Estimates, from a fitted model

Columns: ML-estimated bandgap [eV]; ML-estimated high-frequency dielectric constant; ML-estimated thermal conductivity λ [W/(cm K)]; ML-estimated Young's modulus [GPa]
La4Si3S6O6, 4.2, 4.67, 0.0218, 100
Pnn2 Pb2Sc5ClO9, 3.8, 4.61, 0.0213, 130
Cs2SnCl5.8Br0.2, 4.5, 2.75, 0.0072, 13
BN0.96S0.04, 5.5, 3.85, 1.18, 350
Pmn21 CaNi2WN4, 1.3, 8.0, 0.096, 180
In0.08TeGa0.92, 1.5, 9.2, 0.0309, 39
CIS, 2.4, 4.77, 0.0189, 16
SeI, 1.7, 7.7, 0.0096, 16
TlO, 1.4, 7.2, 0.0195, 48
Ca6Si7Mg3O23, 7.2, 2.65, 0.0238, 110
Cs2Te3, 1.0, 6.8, 0.0059, 21
Yb0.093Zr1.767CuS4, 1.2, 8.9, 0.0181, 77
NiMnNd2O6, 1.5, 5.5, 0.0283, 190
PdTeS4, 1.3, 9.3, 0.0357, 33
Ag0.6Li0.4LaS2, 2.5, 6.3, 0.0112, 73
Co0.95Fe0.05Ta2O5.85N0.1, 3.0, 5.00, 0.0320, 220
Ge0.32TePb0.68, 0.38, 30.6, 0.0102, 51
CeOF, 3.1, 3.37, 0.0432, 140
P-31c GaCaNaF6, 9.9, 1.88, 0.0356, 68
ZnS0.97Te0.03, 3.5, 5.2, 0.108, 90
Yb0.2AgCr3.8AlS8, 1.6, 8.1, 0.0212, 90
SnSr2Se4, 1.9, 5.5, 0.0094, 43
CrAlTl2Se4, 1.2, 8.1, 0.0052, 34
KAl0.04Ga0.96Fe2O5, 2.1, 4.08, 0.051, 120